formula  space group  system  theory  γ_surf [J m-2]
Tl2AsAl  P4mm  (001) surface  ML-GGA-PBEsol  0.21
Ti2Fe  Fmmm  (001) surface  ML-r²SCAN  2.10
Hf3Cr3Ge3N2  No. 59  (101) surface plane  ML-r²SCAN  1.64
Sr7NiSn8O24  Pm  (101) surface  ML-r²SCAN  1.33
MgScTiS4  No. 6  (012) surface plane  ML-r²SCAN  0.61
Hf4VGe3  No. 162  (10-12) surface plane  ML-r²SCAN  1.93
BeZrI6  No. 163  (11-24) surface plane  ML-r2SCAN+rVV10  0.16
KVFe2Cu2P4Se3  No. 7  (110) surface plane  ML-r²SCAN  0.51